Rough figures, taken from calculations and perturbed at random.

The approximate r²SCAN three-dimensional diffusion barrier (upper limit) for Co migration by the interstitial mechanism in HfZrO4 (Pc, ordered ferroelectric, charge 0, unpaired electrons: 1) is 3.20 eV.
The table lists the approximate r²SCAN three-dimensional diffusion barrier (upper limit) for La interstitial migration in monoclinic zirconium(IV) oxide (No. 14, 3+ charge state) as about 2.56 eV.
Property: three-dimensional diffusion barrier (upper limit); system: Al interstitial migration in 4H-carborundum (No. 186, 1+ charge state); approximate r²SCAN value: 1.44 eV.
In the case of As interstitial migration in α-quartz silicon(IV) oxide (No. 154, 1+ charge state, unpaired electrons: 2) (remark: The lowest form's or the saddle's largest moves, in the smaller cell and then in HSE06, add up to over 0.8 Å, so HSE06's value is less sure), the three-dimensional diffusion barrier (upper limit) from approximate r²SCAN is about 1.91 eV.
The entry for diffusion of Hf-site W via Hf vacancies in polar orthorhombic hafnium(IV) oxide (No. 29, 2- charge state) records the approximate r²SCAN three-dimensional diffusion barrier (upper limit) as about 4.2 eV.
The table lists the approximate r²SCAN diffusion barrier in the (0 1 0) plane (upper limit) for Cr migration by the interstitial mechanism in HfO2 (Pca21, polar orthorhombic, charge 0, unpaired electrons: 2) (remark: If the spin changes on the way, to 4 unpaired electrons, the barrier in r2SCAN could be as low as 1.75 eV; If the spin changes on the way, to 4 unpaired electrons, the barrier in HSE06 could be as low as 1.60 eV) as about 2.7 eV.
The approximate r²SCAN result for the three-dimensional diffusion barrier (upper limit) of diffusion of Si-site B via Si vacancies in 4H-carborundum (No. 186, 2- charge state, unpaired electrons: 3) is 4.47 eV.
In this work, the three-dimensional diffusion barrier (upper limit) for K migration by the interstitial mechanism in YF3 (Pnma, orthorhombic, charge +1) at the approximate r²SCAN level is about 1.33 eV.
The three-dimensional diffusion barrier (upper limit) that approximate r²SCAN assigns to P migration by the interstitial mechanism in La2O3 (P-3m1, hexagonal, charge +5) (remark: The lowest form's or the saddle's largest moves, in the smaller cell and then in HSE06, add up to over 0.8 Å, so HSE06's value is less sure) is about 3.40 eV.
The approximate r²SCAN number for the three-dimensional diffusion barrier (upper limit) of La interstitial migration in anatase titanium(IV) oxide (No. 141, 3+ charge state) is 1.89 eV.
Within approximate r²SCAN, the three-dimensional diffusion barrier (upper limit) for diffusion of Ti-site Au via Ti vacancies in C54 titanium disilicide (No. 70) comes to 4.13 eV.
Property: diffusion barrier in the (1 0 0) plane (upper limit); system: diffusion of O-site C via O vacancies in monoclinic hafnium(IV) oxide (No. 14, neutral charge state); approximate r²SCAN value: about 3.03 eV.
In this work, the three-dimensional diffusion barrier (upper limit) for C migration by the interstitial mechanism in ZrO2 (P21/c, monoclinic, charge +4) at the approximate r²SCAN level is 2.90 eV.
Next is Si interstitial migration in corundum aluminum(III) oxide (No. 167, neutral charge state), where approximate r²SCAN puts the three-dimensional diffusion barrier (upper limit) at about 2.31 eV.
System: diffusion of N-site P via N vacancies in β-trisilicon tetranitride (No. 176, 1+ charge state) (remark: At the highest saddle the closed shell isn't the lowest electronic state); functional: approximate r²SCAN; three-dimensional diffusion barrier (upper limit): 4.9 eV.
Checked the approximate r²SCAN three-dimensional diffusion barrier (upper limit) for Hf interstitial migration in β-gallium sesquioxide (No. 12, 4+ charge state) (remark: In r2SCAN a form with the displaced host atom further from the guest, or the host further rearranged, lies up to 0.4 eV below the lowest compact form) and got about 2.41 eV.
If approximate r²SCAN is used for F interstitial migration in monoclinic hafnium(IV) oxide (No. 14, 1- charge state), the resulting three-dimensional diffusion barrier (upper limit) is 2.1 eV.
Turning to As interstitial migration in bulk 2H-tungsten(IV) selenide (No. 194, neutral charge state, unpaired electrons: 1), the approximate r²SCAN three-dimensional diffusion barrier (upper limit) amounts to about 2.8 eV.
